compound & space group & theory & hole DOS effective mass [m_0] \\
\hline
Bi(HCO2)3 & #160 & ML-r²SCAN & 4.4 \\
Cs5Mg2ZrMo4AsO20 & Pm & ML-r²SCAN & 13.2 \\
C2H4ONF & P-1 & ML-r2SCAN+rVV10 & 10.3 \\
CrAlS3 & #36 & ML-r2SCAN+rVV10 & 2.66 \\